Estimated by a model fitted to DFT

When Pm-3m Ca3SnO(110) on R3m BaTiO3(11-20) is calculated with surrogate r2SCAN+rVV10, the ideal work of separation (W_sep) is 1.03 J m⁻².
When I41/amd ThCl4(101) on P42/mmc PtS(101) is calculated with surrogate r2SCAN+rVV10, the ideal work of separation (W_sep) is 0.61 J m⁻².
When ZrSi2-type HfGe2(010) grown on B2 VTc(110) is calculated with surrogate r2SCAN+rVV10, the ideal work of separation (W_sep) is 3.95 J m⁻².
We ran surrogate r2SCAN+rVV10 on Fm-3m Pt(111) on Imm2 Cu2GeTe3(010) and found that its ideal work of separation (W_sep) is 1.95 J m⁻².
When tetragonal InBi(102) grown on tetragonal KAgO(101) is calculated with surrogate r2SCAN+rVV10 (remark: this method failed a lab check: work of separation), the ideal work of separation (W_sep) is 0.56 J m⁻².
When the TiAl(101)/TeO2(101) interface is calculated with surrogate r2SCAN+rVV10 (remark: this method failed a lab check: a work of adhesion's change between two substrates), the separation work is 3.26 J m⁻².
When cubic YZn(110) grown on hexagonal WC(10-10) is calculated with surrogate r2SCAN+rVV10, the ideal work of separation (W_sep) is 3.5 J m⁻².
We ran surrogate r2SCAN+rVV10 on orthorhombic TiGe2(010) grown on hexagonal Ti2InN(0001) and found that its ideal work of separation (W_sep) is 3.71 J m⁻².
When orthorhombic Ti3B4(001) grown on orthorhombic ScAlN2(010) [wurtzite (10-10)] is calculated with surrogate r2SCAN+rVV10 (remark: this method failed a lab check: work of separation), the ideal work of separation (W_sep) is 1.98 J m⁻².
When Cmcm NiB(111) on Fm-3m Co2FeAl(110) is calculated with surrogate r2SCAN+rVV10, the ideal work of separation (W_sep) is 4.35 J m⁻².
We ran surrogate r2SCAN+rVV10 on trigonal Sc2C(0001) grown on tetragonal PbTiO3(100) (remark: this method failed a lab check: work of separation) and found that its ideal work of separation (W_sep) is 2.91 J m⁻².
We ran surrogate r2SCAN+rVV10 on Cmcm ZrSi2(001) on Pnma Ni2Si(100) and found that its ideal work of separation (W_sep) is 3.6 J m⁻².